Formula  Space group  Theory  Result
Ga3O3(AsO4)  R3m  ML-HSE06 hybrid DFT  refractive index 1.81
Si14H12O4S  Cc, monoclinic  ML-r2SCAN+rVV10 shifted to the HSE06 gap  Abbe number 11.1
LaTlPF  P4/nmm  ML-r2SCAN meta-GGA  transverse sound speed 1.85 km/s
intermetallic SrPtAuIn2  P4/nmm, tetragonal  ML-r2SCAN meta-GGA  resistivity times mean free path along best axis 12.4 ×10⁻¹⁶ Ω m²
intermetallic AgCd2  I4/mcm, tetragonal  ML-r2SCAN meta-GGA  resistivity times mean free path along best axis 11.3 ×10⁻¹⁶ Ω m²
GeMo2Se5  R3m  ML-optB86b-vdW  volume 21.5 Å³ per atom
intermetallic Zn4Cu2IrPt  C2/m, monoclinic  ML-r2SCAN meta-GGA  permittivity at 633 nm (ε2) 16.2
intermetallic ZrTiPt  Imma, orthorhombic  ML-r2SCAN meta-GGA  lowest plasmon 14.1 eV